Surrogate-model predictions for possibly hypothetical materials

With ML-HSE06+D3, we obtain for NbW2ReS8 (Cmcm) a predicted minimum direct band gap of 1.42 eV. With ML-HSE06 hybrid DFT, we obtain for CdZnP4 (P41) a predicted minimum direct band gap of 2.28 eV. Calculations on Dy2Al3GaSb2O14 (C2/m) with ML-r2SCAN meta-GGA (remark: 4f levels left out) yield a predicted minimum direct band gap of 4.07 eV. With ML-r2SCAN meta-GGA, we obtain for CaSCl (P21/m) a predicted minimum direct band gap of 2.51 eV. Calculations on GaLi3F6 (#146) with ML-HSE06 hybrid DFT yield a predicted minimum direct band gap of 9.35 eV. With ML-HSE06 hybrid DFT, we obtain for TaAl3Sr3Ge2O14 (#150) a predicted minimum direct band gap of 6.07 eV. Calculations on NpScRa2O6 (#2) with ML-r2SCAN meta-GGA yield a predicted minimum direct band gap of 1.05 eV. Calculations on Ba2TiO(PO4)2 (C2) with ML-HSE06 hybrid DFT yield a predicted minimum direct band gap of 4.69 eV. Calculations on LiHf2N3 (Immm) with ML-r2SCAN meta-GGA yield a predicted minimum direct band gap of 1.47 eV. Calculations on CrSb2F12 (#2) with ML-HSE06 hybrid DFT yield a predicted minimum direct band gap of 2.61 eV. With ML-HSE06 hybrid DFT, we obtain for BiSr2I (#166) a predicted minimum direct band gap of 1.53 eV. Calculations on Bi4LaS4ClF6 (#2) with ML-r2SCAN meta-GGA yield a predicted minimum direct band gap of 2.23 eV.